Surrogate-model predictions

silver(111) (Fm-3m) on cobalt disilicide (110) (Fm-3m) by ML-r2SCAN+rVV10 => interface separation energy 2.34 J/m2
titanium dioxide (112) (I41/amd) on Gd3NbO7(010) (Cmcm) by ML-r2SCAN+rVV10 => interface separation energy 1.72 J/m2
I4/mmm RbAgO(110) on Fm-3m BaF2(111) by ML-r2SCAN+rVV10 => interface separation energy 0.38 J/m2
molybdenum dioxide (100) (P21/c) on copper scandium oxide (10-10) (P63/mmc) by ML-r2SCAN+rVV10 (remark: this method failed a lab check: work of separation) => interface separation energy 0.99 J/m2
P63mc MoN(10-10) on Pm-3m SrTiO3(100) by ML-r2SCAN+rVV10 (remark: this method failed a lab check: work of separation) => interface separation energy 2.32 J/m2
SmRh(100) (Pm-3m) on iridium oxide (110) (P42/mnm) by ML-r2SCAN+rVV10 => interface separation energy 4.73 J/m2
silver(001) coating on CuAl2-type ditantalum silicide (101) by ML-r2SCAN+rVV10 (remark: this method has passed no lab check, and failed one on pairs that react) => work of interfacial separation per unit area 2.49 J/m2
P4/nmm PaAs2(001) on F-43m CdS(110) by ML-r2SCAN+rVV10 (remark: this method failed a lab check: work of separation) => interface separation energy 0.99 J/m2
Ti5Te4(100) (I4/m) on Ba3SnO(111) (Pm-3m) by ML-r2SCAN+rVV10 => interface separation energy 0.91 J/m2
tantalum hemicarbide (10-10) (P-3m1) on niobium phosphide (101) (I41md) by ML-r2SCAN+rVV10 => interface separation energy 4.81 J/m2
P42/mnm MoO2(001) on Pnma MoGe2(101) by ML-r2SCAN+rVV10 => interface separation energy 2.25 J/m2
Ti3B4(001) (Immm) on BaAu2O4(101) (I41/a) by ML-r2SCAN+rVV10 (remark: this method failed a lab check: work of separation) => interface separation energy 4.34 J/m2